# Surrogate-model predictions (not calculations)

* amorphous Zr0.7Y0.3O1.35N0.34 on a 4H-SiC substrate: ML-r2SCAN with hybrid band edges (remark: a learned potential made the glass; this method failed a lab check) conduction band step from 4H-SiC to Zr0.7Y0.3O1.35N0.34 -0.10 eV
* MgN4WZn2 in No. 121, (001) facet, from the bulk band edges: ML-HSE valence band maximum below the vacuum level 5.50 eV
* ZnSb2S4 in Fd-3m, (100) surface, from the bulk band edges: ML-HSE valence band maximum below the vacuum level 5.36 eV
* Ga2HfO5 in No. 36: ML-r²SCAN m_h 2.89 mₑ
* amorphous Lu0.5Si0.5N1.17 on a ML molybdenum ditelluride substrate: ML-r2SCAN with hybrid band edges (remark: a learned potential made the glass; this method failed a lab check) conduction band step from MoTe2 to Lu0.5Si0.5N1.17 1.49 eV
* GeIrTi in No. 46, (110) facet: ML-r²SCAN work function Φ 4.24 eV
* BaMg2As2(0001) (P-3m1) on strontium telluride (100) (Fm-3m): ML-r2SCAN+rVV10 with HSE06 band edges valence band step from SrTe to BaMg2As2 0.57 eV
* melt-quenched amorphous Sc–Ta–La–O (13.3 at.% Sc, 12.6 at.% Ta, 9.1 at.% La and 65 at.% O): an ML model of a learned potential mass density (ρ) 6.08 g/cm^3